ML-r2SCAN+rVV10 gives monoclinic AlIr4Se2Te (No. 10) an imaginary dielectric function ε2 (interband only) at 1.5 eV of 18.4. ML-r2SCAN predicts that tetragonal MgPt4Sc5 (No. 123) has an imaginary dielectric function ε2 (interband only) at 1.5 eV of 11.9. ML-r2SCAN gives orthorhombic AgSe2 (No. 58) an imaginary dielectric function ε2 (interband only) at 1.5 eV of 2.85. ML-r2SCAN predicts that cubic CuMnTi2 (No. 225) has an imaginary dielectric function ε2 (interband only) at 1.5 eV of 22.8. ML-r2SCAN predicts that Nd2Au3ScGa4 (P-4m2) has an imaginary dielectric function ε2 (interband only) at 1.5 eV of 23.1. ML-r2SCAN gives triclinic Au12Cu10PtRu5Sc2 (No. 1) an imaginary dielectric function ε2 (interband only) at 1.5 eV of 34.6. ML-r2SCAN predicts that MgGaAl3 (P21/m) has an imaginary dielectric function ε2 (interband only) at 1.5 eV of 53.0. ML-r2SCAN gives cubic B6Ni20Sn3 (No. 225) an imaginary dielectric function ε2 (interband only) at 1.5 eV of 22.6.